Machine-learning estimates (not first-principles results)

| Formula | Method | Remark | Formation energy relative to the pure elements [eV per atom] |
|---|---|---|---|
| Hf0.58B0.24Si0.18Ox glass | ML-r2SCAN+rVV10 | a learned potential made the glass | -3.31 |
| B0.48Si0.34Y0.18Ox glass | ML-r2SCAN+rVV10 | a learned potential made the glass | -2.93 |
| lanthanum zirconium hafnium oxynitride glass (La0.4Zr0.32Hf0.28O0.826N0.649) | ML-r2SCAN+rVV10 | a learned potential made the glass | -2.78 |
| Zn0.65In0.19Si0.11Sn0.05Ox glass | ML-r2SCAN+rVV10 | a learned potential made the glass | -1.82 |